ML-r²SCAN+D3 gives amorphous germanium-selenium (18 at.% Ge and 82 at.% Se) (remark: a learned potential made the glass) an estimated energy gap excluding band tails of 1.75 eV.